To the reader: each result here is what a machine-learned model estimates the named functional would give, not a calculation or measurement. Some random noise has been added.

The binding energy (isolated defects minus complex) for neutral defects obtained with ML-predicted HSE for Au in an interstitial position complexed with Zr in an interstitial position in 3C-SiC (F-43m) is 2.9 eV.
For phosphorus incorporated on the oxygen sublattice next to silver incorporated on the magnesium sublattice (PO–AgMg) in rocksalt MgO, the association energy (neutral defects, > 0 is attractive) at the ML-predicted HSE level of theory is about 1.1 eV.
Evaluating the segregation energy (final minus initial energy as the dopant leaves the semiconductor interior for the best interface site) for an interface between CoSi and Ge (100) containing substitutional magnesium (remark: an idealized interface) with ML-predicted r²SCAN gives -2.5 eV.
According to ML-predicted HSE, the binding energy of the complex (positive = bound) for neutral defects for the (S_O–Vac_Be) defect complex in bromellite (BeO) equals about 3.47 eV.
The predicted binding energy of the complex for neutral pair from neutral constituents (positive if bound) for Pt on Ge's site next to Sr on Ge's site in alpha-quartz GeO2 (P3121), using ML-predicted HSE, is about 2.2 eV.
The predicted total neutral-cluster binding energy for a vacancy whose nearest neighbours include three Sb in Ge, using ML-predicted HSE, is 4.7 eV.
The ML-predicted HSE sequential binding energy (energy with which the preformed neutral cluster holds one further neutral interstitial) for the defect in diamond cubic silicon made by adding sulfur at an interstitial site to a vacant site bordered by four Sb in substitutional positions is -0.02 eV.
Note that the ML-predicted r2SCAN+rVV10 film-substrate work of separation (including relaxation, with the impurity remaining on the surface where it is more stable) for a layer of Ag (111) on a substrate of Ta-ended TaN (10-11) (tungsten carbide structure) with 0.75 ML of carbon sandwiched between them (remark: this method has passed no lab check, and failed one on pairs that react) is 1.9 J/m2.
